Estimates for ideal, clean interfaces

Within surrogate r²SCAN+rVV10, orthorhombic ZrGe$_2$(010) deposited on cubic DyH$_2$(111) is found to have a work per unit area to separate the interface into two free surfaces of 2.27 J/m^2. Within surrogate r²SCAN+rVV10, rhombohedral PdCoO$_2$(0001) deposited on monoclinic TiO(001) is found to have a work per unit area to separate the interface into two free surfaces of 4.53 J/m^2. Within surrogate r²SCAN+rVV10, hexagonal VB$_2$(10$\bar{1}$2) deposited on monoclinic HgCdO$_2$(010) (remark: this method failed a lab check: work of separation) is found to have a work per unit area to separate the interface into two free surfaces of 3.24 J/m^2. Within surrogate r²SCAN+rVV10, tetragonal Cu$_2$CdSiTe$_4$(001) deposited on tetragonal CuInTe$_2$(001) is found to have a work per unit area to separate the interface into two free surfaces of 0.64 J/m^2. Within surrogate r²SCAN+rVV10, Pm-3m AuZn(100) on I41md TaP(103) is found to have a work per unit area to separate the interface into two free surfaces of 2.14 J/m^2. Within surrogate r²SCAN+rVV10, Ga(010) on Sn-ended Ti2SnC(0001) (211 MAX structure) (remark: this method has passed no lab check, and failed one on pairs that react) is found to have a reversible work per unit area to separate the interface into two free surfaces of 1.72 J/m^2. Within surrogate r²SCAN+rVV10, hexagonal Hf$_5$Ge$_3$(0001) deposited on hexagonal Hf$_5$Si$_3$(0001) is found to have a work per unit area to separate the interface into two free surfaces of 4.56 J/m^2. cubic Ir$_3$Ge$_7$(110) deposited on cubic PdGa(110) was studied in surrogate r²SCAN+rVV10, where its work per unit area to separate the interface into two free surfaces equals 2.53 J/m^2. Fm-3m Rb2O(110) on P63/mmc TlInS2(0001) was studied in surrogate r²SCAN+rVV10, where its work per unit area to separate the interface into two free surfaces equals 0.65 J/m^2. P63/mmc InGaO3(0001) on F-43m BeS(111)B was studied in surrogate r²SCAN+rVV10, where its work per unit area to separate the interface into two free surfaces equals 1.47 J/m^2. Within surrogate r²SCAN+rVV10, Pm-3m TiRe(100) on Pm-3m TiIr3(100) is found to have a work per unit area to separate the interface into two free surfaces of 5.68 J/m^2. cubic Pd(110) deposited on tetragonal Th$_2$N$_2$Te(101) was studied in surrogate r²SCAN+rVV10 (remark: this method failed a lab check: work of separation), where its work per unit area to separate the interface into two free surfaces equals 2.33 J/m^2. hexagonal NbN(10$\bar{1}$1) deposited on tetragonal Sn(101) was studied in surrogate r²SCAN+rVV10, where its work per unit area to separate the interface into two free surfaces equals 2.62 J/m^2. cubic Si(100) deposited on tetragonal Ba$_2$PbO$_4$(001) was studied in surrogate r²SCAN+rVV10, where its work per unit area to separate the interface into two free surfaces equals 2.41 J/m^2. Within surrogate r²SCAN+rVV10, the Re(0001)–VSi$_2$(11$\bar{2}$1) (C40 structure) interface (remark: this method has passed no lab check, and failed one on pairs that react) is found to have a reversible work per unit area to separate the interface into two free surfaces of 4.52 J/m^2. cubic PdGa(100) deposited on cubic PbS(100) was studied in surrogate r²SCAN+rVV10 (remark: this method failed a lab check: work of separation), where its work per unit area to separate the interface into two free surfaces equals 0.9 J/m^2. cubic Nb$_3$Al$_2$C(100) deposited on cubic K$_3$AuO(100) was studied in surrogate r²SCAN+rVV10 (remark: this method failed a lab check: work of separation), where its work per unit area to separate the interface into two free surfaces equals 1.12 J/m^2. Within surrogate r²SCAN+rVV10, tetragonal Ta$_4$N$_5$(001) deposited on cubic V$_3$Sn(100) is found to have a work per unit area to separate the interface into two free surfaces of 3.3 J/m^2. Within surrogate r²SCAN+rVV10, cubic ThO$_2$(110) deposited on hexagonal K$_3$As(0001) is found to have a work per unit area to separate the interface into two free surfaces of 0.6 J/m^2. cubic SmRh(100) deposited on cubic Sc$_2$O$_3$(100) was studied in surrogate r²SCAN+rVV10 (remark: this method failed a lab check: work of separation), where its work per unit area to separate the interface into two free surfaces equals 2.13 J/m^2. Within surrogate r²SCAN+rVV10, orthorhombic BaAu$_2$P$_4$(011) deposited on trigonal SnSe$_2$(0001) is found to have a work per unit area to separate the interface into two free surfaces of 0.48 J/m^2. cubic YP(100) deposited on cubic Cu$_3$Au(100) was studied in surrogate r²SCAN+rVV10, where its work per unit area to separate the interface into two free surfaces equals 2.14 J/m^2. P4/mmm CoPt(001) on Pm-3m SrTiO3(100) was studied in surrogate r²SCAN+rVV10 (remark: this method failed a lab check: work of separation), where its work per unit area to separate the interface into two free surfaces equals 2.97 J/m^2. Within surrogate r²SCAN+rVV10, monoclinic MnPS$_3$(001) deposited on orthorhombic OsP$_2$(010) is found to have a work per unit area to separate the interface into two free surfaces of 0.38 J/m^2. Within surrogate r²SCAN+rVV10, tetragonal W$_2$B(211) deposited on tetragonal FePd(101) is found to have a work per unit area to separate the interface into two free surfaces of 4.39 J/m^2. cubic V$_3$Sb(110) deposited on cubic Th$_3$P$_4$(110) was studied in surrogate r²SCAN+rVV10 (remark: this method failed a lab check: work of separation), where its work per unit area to separate the interface into two free surfaces equals 3.85 J/m^2. I4/m Ti5Te4(100) on I4/mmm Bi2O2Se(112) was studied in surrogate r²SCAN+rVV10 (remark: this method failed a lab check: work of separation), where its work per unit area to separate the interface into two free surfaces equals 0.37 J/m^2. the Co(0001)–NiGe(210) (MnP structure) interface was studied in surrogate r²SCAN+rVV10 (remark: this method has passed no lab check, and failed one on pairs that react), where its reversible work per unit area to separate the interface into two free surfaces equals 2.85 J/m^2. orthorhombic Ti$_3$B$_4$(001) deposited on tetragonal YPO$_4$(110) was studied in surrogate r²SCAN+rVV10 (remark: this method failed a lab check: work of separation), where its work per unit area to separate the interface into two free surfaces equals 1.41 J/m^2. Within surrogate r²SCAN+rVV10, P21/c MoO2(100) on Im-3m Ta(110) is found to have a work per unit area to separate the interface into two free surfaces of 3.54 J/m^2. orthorhombic TiSi(001) deposited on orthorhombic Y$_3$Ge$_5$(010) was studied in surrogate r²SCAN+rVV10, where its work per unit area to separate the interface into two free surfaces equals 1.76 J/m^2. Pm-3m SrTl(111) on C2/m TaSb2(10-1) was studied in surrogate r²SCAN+rVV10, where its work per unit area to separate the interface into two free surfaces equals 1.53 J/m^2.